The following values are all machine-learning estimates of the named functional's results, rather than calculations or measurements. Some random noise has been added.

At the ML-estimated HSE level, the binding energy (positive if they attract) (between neutral defects) for a Li-for-Si substitution neighboring a Bi-for-Si substitution in zircon-type ZrSiO4 is about 6.30 eV.
This section concerns RuAl(110) on rhenium diboride-type ReB₂(112̄0) with oxygen at a coverage of 1/4 ML where the two meet (remark: not checked against measurements), whose work of separation (relaxed, with the impurity staying on whichever surface gives the lower energy) in ML-estimated r²SCAN is 3.13 J/m^2.
System: Si on S's site next to Y on Mo's site in 2H-MoS2 (P63/mmc); functional: ML-estimated HSE; binding energy (positive if they attract) (between neutral defects): about 1.0 eV.
Evaluating the minimum segregation energy (interface minus semiconductor interior, at the most favourable site) for interstitial sodium placed at the Li-on-SiGe(110) interface (remark: an idealized interface) with ML-estimated r²SCAN gives about -1.1 eV.
With ML-estimated HSE, the binding energy E_b (positive if bound) for neutral pair from neutral constituents for a Zn atom occupying a Si lattice site adjacent to Nb at an interstitial site (Zn_Si–Nb_i) in zinc-blende Si0.5Ge0.5 (F-43m, cubic, compositionally ordered alloy) is 2.1 eV.
